- orthorhombic PbBi₂S₄(001)/cubic Ge(100) junction, lattice match 4: ML-r2SCAN+rVV10 (remark: this method failed a lab check) work of separation 1.01 J/m²
- β-Co(111)/cubic BaSnO₃(100) junction: ML-r2SCAN+rVV10 (remark: this method failed a lab check) work of separation 2.00 J/m²
- monoclinic PaOBr₃(001)/β-Co(111) junction: ML-r2SCAN+rVV10 (remark: this method failed a lab check) work of separation 0.81 J/m²
- hexagonal InGaO₃(0001)/tetragonal BaSrTi₂O₆(110) [perovskite (100)] junction: ML-r2SCAN+rVV10 (remark: this method failed a lab check) work of separation 1.55 J/m²